Predictions of a model fitted to DFT for real and hypothetical materials (not calculations)

ML-r²SCAN+rVV10 predicts that InBS3 (space group No. 15) has an electron band mass of 0.7 m₀.

ML-r²SCAN+rVV10 gives Ag16Rb3P3S18 (space group No. 42) an electron band mass of 0.4 m₀.

ML-r2SCAN predicts that Na3YbGa2O6 (space group No. 58) has an electron band mass of 28 m₀.

ML-r²SCAN+rVV10 predicts that LaScPo3 (space group P21/c) has an electron band mass of 1.0 m₀.

ML-r²SCAN+rVV10 predicts that C8H5NiS3Se2 (space group No. 4) has an electron band mass of 10 m₀.

ML-r2SCAN predicts that Bi4ScLaBr2O8 (space group No. 123) has an electron band mass of 0.27 m₀.

ML-r²SCAN+rVV10 gives NaKSe2 (space group No. 113) an electron band mass of 0.5 m₀.

ML-r²SCAN+U predicts that Ag3Li3SbAsCl12 (space group No. 2) has an electron band mass of 2.0 m₀.

ML-r²SCAN+U gives Mn2V2O7 (space group P-1) an electron band mass of 7 m₀.

ML-r²SCAN+rVV10 predicts that C10H10Cl2P2O4 (space group No. 14) has an electron band mass of 5 m₀.

ML-HSE06 with spin-orbit coupling where it matters, over all directions predicts that BaNaP (space group No. 166) has an electron band mass of 0.4 m₀.

ML-r²SCAN+U gives AgCoSe2O6 (space group No. 146) an electron band mass of 4 m₀.

ML-r2SCAN gives Ti4Ag10O13 (space group No. 2) an electron band mass of 0.9 m₀.

ML-r²SCAN+rVV10 predicts that Mg2P2Se6 (space group R-3) has an electron band mass of 0.7 m₀.

ML-r²SCAN+rVV10 gives TlK2Sb (space group No. 11) an electron band mass of 0.5 m₀.

ML-HSE06 with spin-orbit coupling where it matters, over all directions predicts that dolomite-type MgSnB2O6 has an electron band mass of 0.6 m₀.

ML-r2SCAN gives Np3CaIn4O12 (space group No. 229) an electron band mass of 2.6 m₀.

ML-r²SCAN+U predicts that V2PO4F (space group No. 141) has an electron band mass of 2.6 m₀.

ML-r²SCAN+rVV10 gives MgCuAu2F14 (space group P-6m2) an electron band mass of 8 m₀.

ML-r2SCAN gives Na4Ac3GaS8 (space group R-3m) an electron band mass of 0.4 m₀.

ML-r2SCAN predicts that WBaO4 (space group No. 88) has an electron band mass of 2.6 m₀.

ML-HSE06+SOC predicts that AlSb3Te6 (space group No. 166) has an electron band mass of 0.21 m₀.

ML-r2SCAN gives Be3LiNOF8 (space group No. 146) an electron band mass of 27 m₀.

ML-r²SCAN+U predicts that CaNi2O3 (space group Immm) has an electron band mass of 1.5 m₀.

ML-r²SCAN+rVV10 predicts that B13H11Pt (space group No. 7) has an electron band mass of 2.8 m₀.

ML-r2SCAN gives CsCaH3 (space group Pm-3m) an electron band mass of 0.5 m₀.

ML-r²SCAN, without spin-orbit coupling, over all directions predicts that Mo2TaLi5BaO12 (space group No. 12) has an electron band mass of 6 m₀.

ML-r²SCAN+rVV10 gives Sr2Y2Se5 (space group P212121) an electron band mass of 0.8 m₀.

ML-r²SCAN+U gives NpPu3K4O8 (space group No. 4) an electron band mass of 6 m₀.

ML-r²SCAN+U+rVV10 predicts that InTl2BrCl5 (space group No. 13) has an electron band mass of 3 m₀.

ML-r²SCAN+rVV10 gives Ba2P7I (space group P21/m) an electron band mass of 0.8 m₀.

ML-r²SCAN+rVV10 predicts that N12H10CrO6 (space group No. 4) has an electron band mass of 22 m₀.